Approximate values from a learned model (not simulated directly):

When the calcite-type CaCO3(10−14)–Mo(110) interface is calculated with ML-r2SCAN+rVV10 with HSE06 band edges, the barrier height ΦBn is 3.02 eV.
We ran ML-DD-RSH-CAM on Li at the Sr position in tetragonal Ga1 Nb1 O6 Sr2 [No. 87] (remark: further charges may be stable) and found that its (+1/0) defect level above the top of the valence band is 1.27 eV.
We ran ML-r2SCAN+rVV10 with HSE06 band edges on tetragonal BaO2(001) on cubic NaCl(100) and found that its band offset VBM(BaO2) − VBM(NaCl) is 1.88 eV.
We ran ML-HSE06 with spin–orbit coupling on ZnS0.1875Se0.8125/Ge0.875Sn0.125 on In0.25Ga0.75As(110) (remark: this method failed a lab check) and found that its band offset CBM(Ge0.875Sn0.125) − CBM(ZnS0.1875Se0.8125) is -0.19 eV.
We ran ML-HSE06 with spin–orbit coupling on GaAs1−xSbx (x = 0.0625)/Si1−xGex (x = 0.96875) grown on Ge(110) (remark: this method failed a lab check) and found that its band offset CBM(Si0.03125Ge0.96875) − CBM(GaAs0.9375Sb0.0625) is 0.01 eV.
We ran ML-r2SCANh on EuPd3S4 [Pm-3n] and found that its formation energy per atom is -1.03 eV atom⁻¹.
We ran ML-DD-RSH-CAM on Cl at the S position in trigonal palladium thiophosphate (Pd3P2S8) [No. 164] (remark: further charges may be stable) and found that its (0/−1) defect level above the top of the valence band is 2.57 eV.
We ran ML-r2SCAN+rVV10 with HSE06 band edges on hexagonal WN(10-12) on a trirutile MgSb2O6(101) substrate (remark: this method failed a lab check) and found that its barrier height ΦBn is -0.06 eV.
We ran ML-r2SCAN on Ba2SiSe4 [I-42d] and found that its compression modulus is 33.5 GPa.
We ran ML-r2SCAN+rVV10 on tetragonal Co3 W1 [No. 139] and found that its formation energy per atom is 0.11 eV atom⁻¹.
When the (20-25) facet of rhombohedral ordered HfSn0.5Ge0.5 [No. 160] is calculated with ML-r2SCAN, the E_vac − EF is 4.20 eV.
We ran ML-r2SCAN+rVV10 with HSE06 band edges on Cu(111) on Zr-ended CaZrO3(010) (orthorhombic perovskite structure) and found that its barrier height ΦBn is 2.31 eV.
When bilayer NbCl3 is calculated with ML-r2SCAN+rVV10 (remark: this method failed a lab check), the work of adhesion (Wad) is 0.208 J/m².
We ran ML-r2SCAN+rVV10 with HSE06 band edges on Pnma LaGaO3(001) on Cmc21 Gd3GaO6(110) (remark: 4f levels left out) and found that its band offset VBM(LaGaO3) − VBM(Gd3GaO6) is -0.23 eV.
We ran ML-r2SCAN+rVV10 on the (104) facet of tetragonal ordered In0.25Al0.75P [No. 121] and found that its valence band maximum below the vacuum level is 5.86 eV.
When HfTe2/InSe monolayer is calculated with ML-r2SCAN+rVV10 with HSE06 band edges (remark: this method failed a lab check), the barrier height ΦBn is 0.81 eV.
When tetragonal Al1 Ca1 Pt2 Sn1 [No. 129] is calculated with ML-r2SCAN, the ωp is 4.79 eV.
We ran ML-r2SCAN+rVV10 with HSE06 band edges on C2/m Nb2Se(100) on Ia-3 Sc2O3(110) (remark: this method failed a lab check) and found that its barrier height ΦBn is 1.62 eV.
We ran ML-r2SCAN on monoclinic H8 N2 Sr4 [No. 8] and found that its r2SCAN-calculated ε_inf is 3.68.
When Hf on Lu's site in LuBiO3 [R3c] (in the growth that favours it most) is calculated with ML-r2SCAN with HSE06 band edges (remark: further charges may be stable), the formation energy for EF in the middle of the band gap is -0.02 eV.
When trigonal Cr1 F6 Ni1 Rb1 [No. 163] is calculated with ML-r2SCAN+U (remark: without LO-TO splitting), the ω_max(Γ) is 573 1/cm.
We ran ML-r2SCAN+rVV10 on triclinic Br12 Cl5 Hg2 Rb10 Rh2 [No. 2] and found that its hole effective mass mp* is 18.4 m0.
When amorphous Sb49Ge9Se42 is calculated with ML-r2SCAN with HSE06's shift (remark: a learned potential made the glass; this method failed a lab check), the estimated Eg (Tauc) is 0.63 eV.
We ran ML-r2SCAN on hexagonal Au9 La2 Pd2 S1 [No. 194] and found that its ωp is 3.44 eV.
When tetragonal Ga4 Hf1 Rh4 Ta1 W10 [No. 123] is calculated with ML-r2SCAN, the formation energy per atom is -0.19 eV atom⁻¹.
We ran ML-HSE06 on Sr3GeS2 [C2/m] and found that its estimated band-gap energy is 0.28 eV.
We ran ML-r2SCAN+rVV10 on an orthorhombic YGe(001)/cubic CdS(110) stack (remark: this method failed a lab check) and found that its ideal work of separation (W_sep) is 1.21 J/m².
We ran ML-HSE06 on amorphous silicon scandium magnesium oxide (Si0.7Sc0.16Mg0.14O1.78) (remark: a learned potential made the glass) and found that its estimated band gap (tail states included) is 5.65 eV.
We ran ML-r2SCAN+rVV10 with HSE06 band edges on P-1 In4Sn3O12(001) on Fm-3m BaF2(111) and found that its band offset VBM(In4Sn3O12) − VBM(BaF2) is 2.06 eV.
When the (110) facet of orthorhombic B1 F6 P1 [No. 31] is calculated with ML-r2SCAN+rVV10, the valence band maximum below the vacuum level is 8.52 eV.
When I on Te's site in Sc2Te3 [Fddd] (in the growth that favours it most) is calculated with ML-r2SCAN+rVV10 with HSE06 band edges (remark: further charges may be stable), the formation energy for EF in the middle of the band gap is 0.14 eV.
We ran ML-r2SCAN on Ce3ScAs4Se4 [P42/mcm] and found that its formation energy per atom is -1.61 eV atom⁻¹.